Rough figures, taken from calculations and perturbed at random.

When the complex formed by a substitutional nitrogen impurity at the oxygen site and a substitutional titanium impurity at the hafnium site in HfO2 (hafnium(IV) oxide) (Pca2_1, orthorhombic) is treated with approximate HSE06, the binding energy of the complex for neutral pair from neutral constituents (energy cost of separating the pair) is 0.40 eV.
Q: What is the approximate HSE06 binding energy of the complex for neutral pair from neutral constituents (energy cost of separating the pair) for S on C's site next to Sn on C's site in C (Fd-3m) (remark: S_C–Sn_C(0) has rearranged away from the named sites; the host may rearrange around S_C–Sn_C(0); S_C–Sn_C(0) may not be converged)? A: about 0.17 eV.
When the complex formed by a vacancy on the indium sublattice and an interstitial fluorine atom in bixbyite diindium trioxide (Ia-3, cubic) (remark: v_In–F_i(0) can rearrange into a lower defect; the host may rearrange around v_In–F_i(0); v_In–F_i can rearrange into a lower defect; F_i can rearrange into a lower defect) is treated with approximate HSE06, the binding energy of the complex for neutral pair from neutral constituents (energy cost of separating the pair) is about 0.95 eV.
Checked the approximate HSE06 binding energy of the complex for neutral pair from neutral constituents (energy cost of separating the pair) for the complex formed by a vacancy on the oxygen sublattice and an interstitial hydrogen atom in rhombohedral lanthanum aluminium oxide (remark: the atom fills the vacancy) and got about 3.5 eV.
Note on C on O's site next to S on O's site in monoclinic HfO2 (P21/c) (remark: a level of C_O–S_O may be missing): binding energy of the complex for neutral pair from neutral constituents (energy cost of separating the pair) with approximate HSE06 is 2.72 eV.
[approximate HSE06] The binding energy of the complex for neutral pair from neutral constituents (energy cost of separating the pair) for N on O's site next to Zr on Sc's site in cubic Sc2O3 (Ia-3) is about 3.9 eV.
Within approximate HSE06, the binding energy of the complex for neutral pair from neutral constituents (energy cost of separating the pair) for the complex formed by a substitutional nitrogen impurity at the oxygen site and a substitutional yttrium impurity at the tin site in tetragonal tin(II) oxide (remark: N_O–Y_Sn(0) has rearranged away from the named sites) comes to 0.55 eV.
According to approximate HSE06, the binding energy of the complex for neutral pair from neutral constituents (energy cost of separating the pair) for Be on Ga's site next to C on O's site in beta-Ga2O3 (C2/m) equals about 1.0 eV.
The binding energy of the complex for neutral pair from neutral constituents (energy cost of separating the pair) obtained with approximate HSE06 for the complex formed by tin at a substitutional site and an interstitial cobalt atom in diamond cubic elemental silicon (Fd-3m, cubic) is about 0.38 eV.
In the approximate HSE06 description of the complex formed by a substitutional magnesium impurity at the gallium site and a vacancy on the gallium sublattice in zinc-blende gallium monoarsenide (F-43m, cubic) (remark: Mg_Ga–v_Ga(0) can rearrange into a lower defect; the host may rearrange around Mg_Ga–v_Ga(0); Mg_Ga–v_Ga can rearrange into a lower defect; v_Ga can rearrange into a lower defect), the binding energy of the complex for neutral pair from neutral constituents (energy cost of separating the pair) is 0.9 eV.
In this work, the binding energy of the complex for neutral pair from neutral constituents (energy cost of separating the pair) for the complex formed by gallium at a substitutional site and a native silicon interstitial in c-elemental silicon (remark: Ga_Si–Si_i(+1) has rearranged away from the named sites) at the approximate HSE06 level is 2.21 eV.
Evaluating the binding energy of the complex for neutral pair from neutral constituents (energy cost of separating the pair) for the complex formed by a substitutional sulfur impurity at the nitrogen site and a substitutional sulfur impurity at the nitrogen site in wurtzite gallium mononitride with approximate HSE06 gives -0.8 eV.
The binding energy of the complex for neutral pair from neutral constituents (energy cost of separating the pair) for the complex formed by a substitutional aluminum impurity at the silicon site and a substitutional lanthanum impurity at the hafnium site in HfSiO4 (hafnium(IV) silicate) (I4_1/amd, tetragonal) (remark: Al_Si–La_Hf can rearrange into a lower defect), according to approximate HSE06, is -0.08 eV.
Within approximate HSE06, the binding energy of the complex for neutral pair from neutral constituents (energy cost of separating the pair) for the complex formed by platinum at a substitutional site and an interstitial hydrogen atom in diamond cubic elemental silicon comes to about 2.11 eV.
Modelling the complex formed by a substitutional magnesium impurity at the hafnium site and a substitutional tantalum impurity at the hafnium site in HfO2 (hafnium(IV) oxide) (Pca2_1, orthorhombic) (remark: the host may rearrange around Mg_Hf(0)) with approximate HSE06, one finds that the binding energy of the complex for neutral pair from neutral constituents (energy cost of separating the pair) is 3.7 eV.
